Estimates for ideal, clean interfaces

CaTiO3(100) (Pnma) with a RbLuO2(10-14) (R-3m) overlayer by surrogate r2SCAN+rVV10 → work of separation W_sep 0.88 J m-2
LuS(100) (Fm-3m) with a PtGe(001) (Pnma) overlayer by surrogate r2SCAN+rVV10 → work of separation W_sep 1.94 J m-2
Pnma NiSi(001) on R-3m SrCeN2(10-14) by surrogate r2SCAN+rVV10 (remark: this method failed a lab check: work of separation) → work of separation W_sep 1.95 J m-2
GaSe(0001) (P-6m2) with a MoSe2(0001) (P63/mmc) overlayer by surrogate r2SCAN+rVV10 → work of separation W_sep 0.28 J m-2